- triclinic CaV₄O₁₀ in P-1: ML-hybrid DFT (HSE06) optical permittivity ε_opt 4.36
- RbAl3O6H2 in R-3m: ML-DFT (r2SCAN) optical permittivity ε_opt 2.90
- orthorhombic Pb₇Ti₃O₂₀ in Cmmm: ML-DFT (r2SCAN) optical permittivity ε_opt 6.67
- orthorhombic Li₄BaAl₂P₄ in Immm: ML-DFT (r2SCAN) optical permittivity ε_opt 7.03